Estimated by a model fitted to DFT

Q: What does ML-r²SCAN+rVV10 give for the cubic cobalt disilicide (110)/monoclinic Pt₅Se₄(001) interface?
A: The work of separation is 1.99 J/m².